Estimates, from a fitted model

# ML-estimated rigidity modulus [GPa]; ML-estimated volume per atom [Å³]; ML-estimated bulk modulus B [gigapascals]; ML-estimated highest phonon frequency [cm⁻¹]
Fe0.828Ga0.092O 52, 10.4, 166, 600
Ni0.9Fe0.1O 90, 9.3, 194, 510
Ti3Si0.3Ge0.7C2 130, 12.2, 178, 680
LaPd4Co 51, 17.3, 137, 240
VTiMo 56, 15.5, 175, 310
Sb0.16Bi1.84Se3 18, 28, 39.5, 190
NdSe2 37, 24, 74, 210